Machine-learning estimates, not calculations

[surrogate r²SCAN] N₂OSi₂ in Cmc2₁, copper diffusing interstitially, orthorhombic, +2 charge state: migration barrier = 0.43 eV
[surrogate HSE06] quartz (O₂Si) in P3₂21, zinc on the silicon site complexed with arsenic on the oxygen site (remark: shallow levels aren't counted): (-2/-3) triple acceptor level above the valence band = 6.04 eV
[ML-estimated HSE06] ZB AsGa, phosphorus on the arsenic site complexed with carbon on the arsenic site: pairing energy for Fermi energy at the conduction band edge (isolated defects minus complex) = -0.03 eV
[surrogate HSE06] wurtzite GaN in P63mc, Ca on Ga's site next to W on Ga's site: pairing energy for Ca_Ga⁻¹ + W_Ga⁺¹ ⇌ (Ca_Ga-W_Ga)⁰ (isolated defects minus complex) = 0.68 eV
[ML-HSE06] monoclinic HfO2 in P21/c, interstitial K next to interstitial N (remark: shallow levels aren't counted): (+2/0) transition level above the valence band = 2.27 eV
[surrogate HSE06] 2H-AlN, nitrogen monovacancy complexed with arsenic on the nitrogen site (remark: shallow levels aren't counted): (-1/-2) double acceptor level above the valence band = 5.37 eV
[surrogate HSE06] monoclinic O₂Zr in P2₁/c, interstitial copper atom complexed with niobium on the zirconium site: pairing energy for neutral pair from neutral constituents (isolated defects minus complex) = 0.94 eV
[ML-estimated HSE06] Se₂W in P6₃/mmc, iron diffusing interstitially, bulk 2H, +2 charge state: migration barrier = 0.97 eV
[ML-estimated HSE06] Al₂O₃ in C2/m, silver diffusing interstitially, θ-phase, +2 charge state: migration barrier = 0.45 eV
[estimated HSE06] O₄SiZr in I4₁/amd, tellurium on the oxygen site complexed with gallium on the silicon site (remark: shallow levels aren't counted): (+5/+3) transition level above the valence band = 0.44 eV
[ML-HSE06] BN in F-43m, N on B's site next to interstitial Mn: pairing energy for N_B⁰ + Mnᵢ⁰ ⇌ (N_B-Mnᵢ)⁰ (isolated defects minus complex) = 3.65 eV
[ML-estimated HSE06] tungstenite (S₂W) in P6₃/mmc, sodium on the tungsten site complexed with manganese on the tungsten site: pairing energy for Mn_W⁰ + Na_W⁻² ⇌ (Mn_W-Na_W)⁻² (isolated defects minus complex) = 1.09 eV